Task: estimate the ML-r2SCAN+rVV10 result for I41/amd Sn(100) on R-3m Ba3V2O8(0001) (remark: this method failed a lab check).
Answer: work of separation per unit area 0.36 J m-2

Q: What does ML-r2SCAN+rVV10 give for GdTaO4 (001) (P2/c) covered by CaWO4 (001) (I4_1/a) (remark: this method failed a lab check)?
A: The work of separation per unit area is 1.96 J m-2.

Task: estimate the ML-r2SCAN+rVV10 result for BaHfN2 (001) (P4/nmm) covered by Fe (100) (Im-3m), fit 2 (remark: this method failed a lab check).
Answer: work of separation per unit area 1.05 J m-2

Q: What does ML-r2SCAN+rVV10 give for ScB12 (110) (Fm-3m) covered by SnO (001) (P4/nmm) (remark: this method failed a lab check)?
A: The work of separation per unit area is 1.31 J m-2.

Q: What does ML-r2SCAN+rVV10 give for MgTiO3 (01-12) (R-3) covered by NbSi2 (10-11) (P6_222) (remark: this method failed a lab check)?
A: The work of separation per unit area is 1.33 J m-2.

Q: What does ML-r2SCAN+rVV10 give for Co (110) (Fm-3m) covered by Sn (110) (I4_1/amd), fit 4 (remark: this method failed a lab check)?
A: The work of separation per unit area is 2.96 J m-2.

Task: estimate the ML-r2SCAN+rVV10 result for Ta2Se3 (10-1) (P2_1/m) covered by PrMg2 (110) (Fd-3m) (remark: this method failed a lab check).
Answer: work of separation per unit area 1.47 J m-2

Task: estimate the ML-r2SCAN+rVV10 result for TaNi3 (010) (Pmmn) covered by TaIr3 (100) (Pm-3m), fit 4 (remark: this method failed a lab check).
Answer: work of separation per unit area 5.78 J m-2

Task: estimate the ML-r2SCAN+rVV10 result for NaBr (100) (Fm-3m) covered by BaGeO3 (001) (P2_12_12_1) (remark: this method failed a lab check).
Answer: work of separation per unit area 0.46 J m-2

Q: What does ML-r2SCAN+rVV10 give for NiWO4 (120) (P2/c) covered by TaO2 (100) (P4_2/mnm) (remark: this method failed a lab check)?
A: The work of separation per unit area is 1.40 J m-2.

Q: What does ML-r2SCAN+rVV10 give for CaO2 (001) (I4/mmm) covered by WSi2 (001) (I4/mmm) (remark: this method failed a lab check)?
A: The work of separation per unit area is 4.72 J m-2.

Task: estimate the ML-r2SCAN+rVV10 result for HfO2 (100) (Pca2_1) covered by GeSb2Te4 (0001) (R-3m) (remark: this method failed a lab check).
Answer: work of separation per unit area 0.34 J m-2

Q: What does ML-r2SCAN+rVV10 give for Fm-3m Cu(110) on Cmcm YGe(010) (remark: this method failed a lab check)?
A: The work of separation per unit area is 2.57 J m-2.

Q: What does ML-r2SCAN+rVV10 give for Sb2S3 (100) (Pnma) covered by CaO2 (001) (I4/mmm) (remark: this method failed a lab check)?
A: The work of separation per unit area is 0.31 J m-2.

Q: What does ML-r2SCAN+rVV10 give for TaC (100) (Fm-3m) covered by ZrSiSe (001) (P4/nmm) (remark: this method failed a lab check)?
A: The work of separation per unit area is 0.73 J m-2.

Q: What does ML-r2SCAN+rVV10 give for Ca2Si (100) (Pnma) covered by MgSe (100) (Fm-3m) (remark: this method failed a lab check)?
A: The work of separation per unit area is 0.73 J m-2.

Task: estimate the ML-r2SCAN+rVV10 result for HfSe2 (0001) (P-3m1) covered by ZrIr3 (100) (Pm-3m) (remark: this method failed a lab check).
Answer: work of separation per unit area 1.57 J m-2

Task: estimate the ML-r2SCAN+rVV10 result for ZnS (110) (F-43m) covered by BaS (100) (Fm-3m) (remark: this method failed a lab check).
Answer: work of separation per unit area 0.44 J m-2

Task: estimate the ML-r2SCAN+rVV10 result for NdHg (110) (Pm-3m) covered by Mo3Ga (110) (Pm-3n) (remark: this method failed a lab check).
Answer: work of separation per unit area 3.14 J m-2

Task: estimate the ML-r2SCAN+rVV10 result for TeO2 (101) (P4_12_12) covered by Ag2F (10-10) (P-3m1) (remark: this method failed a lab check).
Answer: work of separation per unit area 0.77 J m-2

Task: estimate the ML-r2SCAN+rVV10 result for Fm-3m TiN(100) on F-43m AlAs(110) (remark: this method failed a lab check).
Answer: work of separation per unit area 0.73 J m-2

Q: What does ML-r2SCAN+rVV10 give for As2Te3 (100) (C2/m) covered by CoGa3 (100) (P4_2/mnm) (remark: this method failed a lab check)?
A: The work of separation per unit area is 1.13 J m-2.

Task: estimate the ML-r2SCAN+rVV10 result for Pna21 ZnGeN2(010) on P2/c Lu2WO6(100) (remark: this method failed a lab check).
Answer: work of separation per unit area 1.50 J m-2

Task: estimate the ML-r2SCAN+rVV10 result for Pnma Ni2Si(001) on R-3m Sr3V2O8(0001) (remark: this method failed a lab check).
Answer: work of separation per unit area 1.14 J m-2

Q: What does ML-r2SCAN+rVV10 give for SO2 (110) (P4_12_12) covered by HfSe2 (0001) (P-3m1) (remark: this method failed a lab check)?
A: The work of separation per unit area is 0.19 J m-2.

Q: What does ML-r2SCAN+rVV10 give for NaAlF4 (010) (Cmcm) covered by SrSn2As2 (0001) (R-3m) (remark: this method failed a lab check)?
A: The work of separation per unit area is 0.23 J m-2.

Q: What does ML-r2SCAN+rVV10 give for V3B2 (201) (P4/mbm) covered by CaCN2 (11-20) (R-3m) (remark: this method failed a lab check)?
A: The work of separation per unit area is 1.59 J m-2.

Q: What does ML-r2SCAN+rVV10 give for TaMoN (001) (P4/nmm) covered by Na2PtO2 (011) (Immm) (remark: this method failed a lab check)?
A: The work of separation per unit area is 1.15 J m-2.

Task: estimate the ML-r2SCAN+rVV10 result for CaIr2P2 (10-10) (P3_221) covered by Ga2O3 (100) (C2/m) (remark: this method failed a lab check).
Answer: work of separation per unit area 1.13 J m-2

Q: What does ML-r2SCAN+rVV10 give for CuGaSe2 (101) (I-42d) covered by TbAs (100) (Fm-3m) (remark: this method failed a lab check)?
A: The work of separation per unit area is 0.65 J m-2.

Task: estimate the ML-r2SCAN+rVV10 result for F-43m BAs(110) on R3m InSe(0001) (remark: this method failed a lab check).
Answer: work of separation per unit area 0.23 J m-2

Q: What does ML-r2SCAN+rVV10 give for CuGaS2 (101) (I-42d) covered by Nb (110) (Im-3m) (remark: this method failed a lab check)?
A: The work of separation per unit area is 2.61 J m-2.